Rough figures, taken from calculations and perturbed at random

1. hafnium oxide (HfO$_2$) (Pca2$_1$), O–F complex ($\mathrm{O_{i}}$–$\mathrm{F_{O}}$): approximate HSE06 (remark: F_O–O_i(-1) has rearranged away from the named sites) E$_b$ for $\mathrm{F_{O}}$ (q = +1) + $\mathrm{O_{i}}$ (q = -2) -> ($\mathrm{F_{O}}$-$\mathrm{O_{i}}$) (q = -1) (energy cost of separating the pair) 1.06 eV